Machine-learning estimates, not calculations

Within ML-predicted r2SCAN+rVV10, cubic YPd₃(100)/zircon-type ZrSiO₄(110) (remark: this method failed a lab check: work of separation) is found to have a work of separation of 1.35 J/m2.